Properties predicted by machine learning for materials that may not exist (not first-principles results):

1. VGeS4 (P-6m2): ML-r2SCAN+rVV10 reflectance (450 nm) 31.9 %